Approximate values from a learned model for known or invented materials:

ML-r2SCAN+rVV10 run on Sr4S11WTe16 [#139], (100) slab finished: γ_surf = 0.28 J m-2
ML-r2SCAN meta-GGA run on La3CrAs5 [#193], (11-20) slab finished: γ_surf = 0.80 J m-2
ML-r2SCAN meta-GGA run on Sr3Co9Ni14P6Pd3 [#69], (010) slab finished: γ_surf = 1.48 J m-2
ML-r2SCAN+U run on neodymium orthovanadate [#13], (010) slab finished: γ_surf = 0.69 J m-2
ML-r2SCAN+rVV10 run on Rb2Mg3S4 [Ibam], (110) surface finished: γ_surf = 0.55 J m-2
ML-r2SCAN+rVV10 run on Na6AgCa2 [#12], (001) slab finished: γ_surf = 0.31 J m-2
ML-r2SCAN meta-GGA run on Ba3BP3 [P63/m], (11-20) surface finished: γ_surf = 0.49 J m-2
ML-r2SCAN+rVV10 run on Sr2AgSbO6 [P21/m], (12-1) surface finished: γ_surf = 1.13 J m-2
ML-r2SCAN meta-GGA run on BaPbAl4O8 [Pmn21], (010) surface finished: γ_surf = 1.23 J m-2
ML-r2SCAN+rVV10 run on In4Sn2GeSe5 [R3m], (0001) surface finished: γ_surf = 0.20 J m-2
ML-r2SCAN meta-GGA run on Fe2PdCu [#99], (210) slab finished: γ_surf = 2.01 J m-2
ML-r2SCAN meta-GGA run on Ra2Al2Si2O8Te [#148], (10-11) slab finished: γ_surf = 0.86 J m-2
ML-r2SCAN meta-GGA run on LaGeAs [#62], (210) slab finished: γ_surf = 0.70 J m-2
ML-r2SCAN meta-GGA run on BaCo6Ge2 [#123], (112) slab finished: γ_surf = 1.23 J m-2
ML-r2SCAN meta-GGA run on Rh5SnAs [P4/mmm], (101) surface finished: γ_surf = 1.72 J m-2
ML-r2SCAN meta-GGA run on Ta6Ir3Mo [#11], (001) slab finished: γ_surf = 2.77 J m-2